# Values estimated by a neural network for materials that may not exist

compound  symmetry  case  functional  remark  result
Zn0.3125Cd0.6875Se/In0.25Al0.75As0.75Sb0.25 interface on a (110) InP substrate  -  -  ML-HSE06 with spin–orbit coupling  this method failed a lab check  valence band offset E_v(first layer) − E_v(second layer) -0.84 eV
ZnMgF4  Cmc21  -  ML-r2SCAN  -  effective mass of a hole (m*_h) 6.2 m0
a-Ge–S (31 at.% Ge and 69 at.% S)  -  -  an ML model of a learned potential  -  volumetric mass density 2.34 g/cc
FrRb2CdAg3P4  P1, no. 1  -  ML-r2SCAN+rVV10  -  predicted E_g 0.99 eV
TlPbBiSe4  Pna21, no. 33  -  ML-r2SCAN+rVV10  -  formation energy -0.46 eV atom⁻¹
Sc3SiAl  Cmcm, no. 63  -  ML-r2SCAN  -  formation energy -0.54 eV atom⁻¹
RhAl(SO4)2Cl·14H2O  P-1, no. 2  -  ML-r2SCAN+rVV10  -  G-modulus 12.4 GPa
Ca2ReC2  Pnma, no. 62  -  ML-r2SCAN  -  predicted E_g 0.00 eV
CoRh electrode on HfO2  -  -  ML-r2SCAN  a learned potential made the glass; this method failed a lab check  Φ_m,eff 4.63 eV
Ta3In electrode on ZrO2  -  -  ML-r2SCAN  a learned potential made the glass  rigid work of separation 1.58 J m-2
CdAlSbSe  R3m, no. 160  carriers: holes  ML-HSE06 with spin-orbit coupling where it matters, averaged at 300 K, over all directions  -  average effective mass of holes with the HSE06 hybrid functional 0.35 m0
a-Ge–Si–As–Te (67 at.% Ge, 6 at.% Si, 13 at.% As and 14 at.% Te)  -  -  ML-r2SCAN+D3  a learned potential made the glass  formation energy per atom 0.01 eV atom⁻¹